Learned estimates of DFT results

ML-r2SCAN run on trigonal NiCoAgF6 (No. 163) finished: mean phonon frequency = 270 cm-1
ML-r2SCAN run on La7RuSb4 (Cm) finished: hydrostatic bulk modulus = 51 GPa
ML-r2SCAN run on MgMnCo2 (P4/mmm) finished: daylight through a 10 nm film = 20.5 %
ML-r2SCAN+U run on Tl2NiMnO6 (P21/c) finished: Debye temperature of the mean phonon frequency = 621 K
ML-r2SCAN run on cubic Al3RuY (No. 221) finished: absorption of a small sphere in water (700 to 1350 nm) = 5.48 μm²/μm³
ML-r2SCAN run on orthorhombic Ti15Al6Si10Mo9 (No. 65) finished: interband ε2 (0.75 eV) = 47.2
ML-r2SCAN run on monoclinic CrAgBaSe3 (No. 11) finished: Debye temperature = 230 K
ML-r2SCAN run on LaMgSn (I4/mmm) finished: interband ε2 (3 eV) = 12.7
ML-r2SCAN run on trigonal W6HgV4Ti12Ta (No. 162) finished: permittivity at 633 nm (ε1) = -0.3
ML-r2SCAN run on La2Pt3Al9 (Cmcm) finished: least unscreened plasma energy over polarisations = 1.79 eV
ML-r2SCAN run on Cr2RhIr (Cmmm) finished: interband ε2 (5 eV) = 8.33
ML-r2SCAN+rVV10 run on hexagonal GaMnLa3Se7 (No. 173) finished: elastic constant (C11) = 93 GPa
ML-r2SCAN+U shifted to the HSE06 gap run on tetragonal FeV3Mn2Mg6O12 (No. 119) finished: onset of direct absorption at 1 per μm = 2.90 eV
ML-r2SCAN run on Ba2Sc2(B2O5)(BO3)2 (P-1) finished: universal anisotropy index = 2.61
ML-r2SCAN run on orthorhombic Y2NpS6 (No. 71) finished: magnetisation = 0.124 T
ML-r2SCAN run on tetragonal ordered Al2.5Ga0.5Co2 (No. 123) finished: mean sound speed = 4.35 km/s
ML-r2SCAN run on monoclinic Pd6MgSb2 (No. 12) finished: interband ε2 (2 eV) = 11.6
ML-r2SCAN run on LaIr4Zn (P-6m2) finished: elastic constant (C44) = 77.6 GPa
ML-r2SCAN run on orthorhombic CuLiF3 (No. 62), T = 300 K finished: frequency below which heat is carried (50%) = 67.7 cm-1
ML-r2SCAN run on tetragonal InZn2Al4Ti (No. 123) finished: interband ε2 (3 eV) = 24.0
ML-r2SCAN run on hexagonal Y3PtTe2In3 (No. 189) finished: highest plasma frequency = 3.54 eV
ML-r2SCAN+rVV10 shifted to the HSE06 gap run on rhombohedral RbFrBr2 (No. 166) finished: birefringence at long wavelengths = 0.0037
ML-r2SCAN run on tetragonal Zn6GaSiNi2Ir (No. 123) finished: interband ε2 (1 eV) = 31.8
ML-r2SCAN run on Sc2CoSn2 (I41/amd) finished: mean interband ε2 from 800 to 2500 nm = 26.3